Values estimated by a neural network for known or invented materials (not simulated directly)

Q: What does ML-r²SCAN give for Bi/Ge site exchange in Bi₂GeS₅ (Cmc2₁) (charge: 0)?
A: The total energy change on exchanging the positions of two nearby atoms is 1.56 eV.

Q: What does ML-HSE06 give for BiNaTeSe (F4̄3m)?
A: The predicted electronic band gap is 1.70 eV.

Q: What does ML-r2SCAN+rVV10 give for tetragonal TiAl(110)/tetragonal CuInSe₂(110) (remark: this method failed a lab check)?
A: The work of interfacial separation is 1.69 J/m².

Q: What does ML-r²SCAN give for melt-quenched amorphous Sc-La-Al-O-N (cation ratio Sc:La:Al = 47:38:15, N/(N+O) = 0.09) (remark: a learned potential made the glass)?
A: The predicted band gap Eg including band-tail states is 3.24 eV.

Task: estimate the ML-r2SCAN+rVV10 result for amorphous Ge28Nb38Se34 (remark: a learned potential made the glass).
Answer: elastic modulus 74 GPa

Q: What does ML-r2SCAN with HSE06 band edges give for Cu2As on AlN(0001) (remark: this method failed a lab check)?
A: The φBn is 2.18 eV.

Task: estimate the ML-HSE06 with spin–orbit coupling result for the HgₓZn₁₋ₓTe (x = 0.25)/AlAs heterojunction, strained to In₀.₃₇₅Ga₀.₆₂₅As (001) (remark: this method failed a lab check).
Answer: band offset VBM(Hg₀.₂₅Zn₀.₇₅Te) − VBM(AlAs) 0.84 eV

Task: estimate the ML-HSE06 result for a Li_Mg center in Sc₂MgO₄ (P2₁/c) (remark: further charges may be stable).
Answer: (0/-1) thermodynamic transition level above the valence band edge 0.63 eV

Q: What does ML-r²SCAN give for Mn at infinite dilution in face-centered cubic Au?
A: The impurity solution energy relative to its pure element is -0.88 eV.

Task: estimate the ML-r2SCAN+rVV10 result for amorphous Nb86Ba14 oxide (remark: a learned potential made the glass).
Answer: elastic modulus 60 GPa

Q: What does ML-r²SCAN give for C16H12I2N4 (P21/c) (remark: without LO-TO splitting)?
A: The ω_max(Γ) is 3184 cm⁻¹.

Q: What does ML-r2SCAN+D3 give for amorphous As53Ga9Si6Te32 (remark: a learned potential made the glass)?
A: The formation energy is 0.02 eV per atom.

Task: estimate the ML-r²SCAN result for a Lu₅Si₃ contact to 6H-SiC(0001).
Answer: γ_int 1.67 J/m²

Q: What does ML-r2SCAN with hybrid band edges give for amorphous Al0.8Ti0.2O1.16N0.29 on monolayer WSe2 (remark: a learned potential made the glass; this method failed a lab check)?
A: The CBO (barrier for electrons) is 0.69 eV.

Q: What does ML-r²SCAN give for SmY3Zn12Ga4Ni4 (Cm)?
A: The plasma frequency is 3.46 eV.

Task: estimate the ML-DD-RSH-CAM result for a Ho_Au center in AuPS₄ (P1̄) (remark: further charges may be stable; 4f levels left out).
Answer: (0/-1) thermodynamic transition level above the valence band edge 1.94 eV